1. P0.8La0.2O2.3/4H-SiC: ML-r²SCAN with hybrid band edges (remark: a learned potential made the glass; this method failed a lab check) CBO (insulator relative to the semiconductor) 4.33 eV